Machine-learning estimates for possibly hypothetical materials (not first-principles results):

Calculations on the Al0.875Ga0.125As0.3125Sb0.6875–In0.5Ga0.5P heterointerface, (001) orientation, at the in-plane lattice constant of GaAs with ML-HSE06 + SOC (remark: this method failed a lab check) yield an electron barrier from the first layer into the second of 0.12 eV.
With ML-HSE06 + SOC, we obtain for the CdSe–In0.4375Ga0.5625As0.125P0.875 heterointerface, (001) orientation, at the in-plane lattice constant of GaAs (remark: this method failed a lab check) an electron barrier from the first layer into the second of 0.72 eV.
With ML-HSE06 + SOC, we obtain for the In0.75Al0.25As–In0.3125Al0.6875As heterointerface, (001) orientation, at the in-plane lattice constant of GaAs0.5625P0.4375 (remark: this method failed a lab check) an electron barrier from the first layer into the second of 0.33 eV.
Calculations on the Ge–In0.875Al0.125P heterointerface, (001) orientation, at the in-plane lattice constant of GaAs0.75P0.25 with ML-HSE06 + SOC (remark: this method failed a lab check) yield an electron barrier from the first layer into the second of 0.01 eV.